Estimates, from a fitted model

Each compound, then its ML-estimated bandgap [electron volts]
SrCe<sub>0.76</sub>Y<sub>0.24</sub>O<sub>2.975</sub>: 3.7
Os2O2NCl: 1.0
KY<sub>2</sub>CsS<sub>4</sub>: 3.9
Cu<sub>3</sub>NbS<sub>3.79</sub>Se<sub>0.21</sub>: 2.5
Cr<sub>0.08</sub>Ga<sub>0.92</sub>S: 2.2
CaSr<sub>1.7</sub>Ba<sub>0.3</sub>N<sub>2</sub>: 1.9
Sr<sub>0.58</sub>Ca<sub>0.42</sub>WN<sub>4</sub>: 2.2
Cd0.2In2.32Dy0.08Ag0.4Te4: 0.71
Tl<sub>2</sub>Zn<sub>2</sub>Te<sub>3</sub>: 1.3
Tl<sub>4</sub>Ti<sub>5</sub>O<sub>12</sub> [C2/c, #15]: 2.8
AgCd<sub>2</sub>AlO<sub>4</sub>: 2.2
PrNdW<sub>2</sub>O<sub>9</sub> [Pnma, #62]: 3.8
K<sub>3</sub>Si<sub>7</sub>In<sub>3</sub>Se<sub>20</sub>: 2.4
Cs<sub>2</sub>BaNb<sub>2</sub>Se<sub>11</sub>: 1.5
BaAs<sub>6</sub>: 1.1
GdErGe<sub>2</sub>Ga<sub>2</sub>O<sub>10</sub>: 5.2
CsAlTe<sub>2</sub>: 2.8
I<sub>0.94</sub>In<sub>0.06</sub>: 1.2
Na<sub>2</sub>H<sub>3</sub>N<sub>3</sub>Si<sub>3</sub>O<sub>4</sub>: 5.9
AgGa<sub>0.14</sub>In<sub>0.86</sub>Te<sub>2</sub>: 1.0
AgIn<sub>2</sub>S<sub>2.25</sub>O<sub>0.75</sub>I: 1.9
Sr<sub>4</sub>RhSbO<sub>8</sub>: 2.1
CsAgZrS<sub>3</sub>: 1.8
Sb<sub>4</sub>Se<sub>3</sub>O<sub>4</sub>: 1.5